Output of a DFT surrogate for known or invented materials:

formula & functional & remark & static dielectric constant \\
\hline
amorphous Nb69Ti27Si4 oxide & ML-r2SCAN meta-GGA & a learned potential made the glass & 24.5 \\
melt-quenched amorphous SrO-HfO$_2$ (34 mol% HfO$_2$, balance SrO) & ML-r2SCAN meta-GGA & a learned potential made the glass & 14.4 \\
melt-quenched amorphous La$_2$O$_3$/P$_2$O$_5$/B$_2$O$_3$-doped SiO$_2$ (8.7 mol% La$_2$O$_3$, 4.7 mol% P$_2$O$_5$ and 2.9 mol% B$_2$O$_3$) & ML-r2SCAN meta-GGA & a learned potential made the glass & 6.09 \\
melt-quenched amorphous Ta$_2$O$_5$-Y$_2$O$_3$-B$_2$O$_3$ (32 mol% Y$_2$O$_3$ and 24 mol% B$_2$O$_3$, balance Ta$_2$O$_5$) & ML-r2SCAN meta-GGA & a learned potential made the glass & 15.4 \\
melt-quenched amorphous SnO$_2$-WO$_3$-Ga$_2$O$_3$ (18.5 mol% WO$_3$ and 8.7 mol% Ga$_2$O$_3$, balance SnO$_2$) & ML-r2SCAN meta-GGA & a learned potential made the glass & 13.9 \\
amorphous Ga51Hf49 oxide & ML-r2SCAN meta-GGA & a learned potential made the glass & 15.0 \\
amorphous Hf63Fe21P16 oxide & ML-r2SCAN meta-GGA & a learned potential made the glass & 14.5 \\
melt-quenched amorphous BaO-HfO$_2$ (38 mol% HfO$_2$, balance BaO) & ML-r2SCAN meta-GGA & a learned potential made the glass & 15.6 \\
amorphous B40La9Te51 & ML-r2SCAN meta-GGA & a learned potential made the glass & 15.8 \\
melt-quenched amorphous Al$_2$O$_3$-ZnO-HfO$_2$ (33.3 mol% Al$_2$O$_3$ and 29.3 mol% HfO$_2$, balance ZnO) & ML-r2SCAN meta-GGA & a learned potential made the glass & 12.1 \\
amorphous Sn75In15Si10 oxide & ML-r2SCAN meta-GGA & a learned potential made the glass & 13.9 \\
melt-quenched amorphous Al$_2$O$_3$-B$_2$O$_3$-HfO$_2$-SiO$_2$ (26.8 mol% SiO$_2$, 20.4 mol% Al$_2$O$_3$ and 20.4 mol% B$_2$O$_3$, balance HfO$_2$) & ML-r2SCAN meta-GGA & a learned potential made the glass & 7.7 \\
melt-quenched amorphous Nb$_2$O$_5$-ZrO$_2$-HfO$_2$ (13.9 mol% ZrO$_2$ and 12.2 mol% HfO$_2$, balance Nb$_2$O$_5$) & ML-r2SCAN meta-GGA & a learned potential made the glass & 23.2 \\
amorphous Hf78S22 oxide & ML-r2SCAN meta-GGA & a learned potential made the glass & 14.4 \\
melt-quenched amorphous In$_2$O$_3$-SnO$_2$-Ga$_2$O$_3$-Al$_2$O$_3$ (33.3 mol% SnO$_2$, 12.5 mol% Ga$_2$O$_3$ and 7.5 mol% Al$_2$O$_3$, balance In$_2$O$_3$) & ML-r2SCAN meta-GGA & a learned potential made the glass & 14.7 \\
melt-quenched amorphous In$_2$O$_3$-Nb$_2$O$_5$ (48 mol% Nb$_2$O$_5$, balance In$_2$O$_3$) & ML-r2SCAN meta-GGA & a learned potential made the glass & 19.6 \\